Properties predicted by machine learning for materials that may not exist.

At the ML-r2SCAN with HSE06 band edges level, an Al atom occupying a Si lattice site in SrSiO3 (strontium metasilicate) (P-1, No. 2) (remark: further charges may be stable) shows a (0/−1) acceptor level above the valence band of 1.34 eV.
According to ML-DFT-PBEsol, V2Rh3Pt3 (P-6m2, No. 187) has a room-temperature resistivity of 31.0 micro-ohm cm.
At the ML-r2SCAN with HSE06 band edges level, a Ti monovacancy in TiP2TeSe5 (Cc, No. 9) (remark: further charges may be stable) shows a (0/−1) acceptor level above the valence band of 0.74 eV.
At the ML-DFT-r2SCAN level, BaGaZn (P-62m, No. 189) shows a predicted band-gap energy of 0.00 eV.
According to ML-DFT-r2SCAN, the (110) surface of Au2BC2Cl (Pnma) has a surface energy γ of 0.31 J m⁻².
At the ML-DFT-r2SCAN level, Sc2Rh3PdGa4 (R-3m) shows a bulk modulus of 147 GPa.
According to ML-r2SCAN+rVV10, K2VSbSeS4 (Pnma) has a predicted band-gap energy of 1.62 eV.
According to ML-HSE06 + SOC, GaSb/Zn0.8125Mg0.1875Te on InP(001) (remark: this method failed a lab check) has a hole barrier from GaSb into Zn0.8125Mg0.1875Te of 0.93 eV.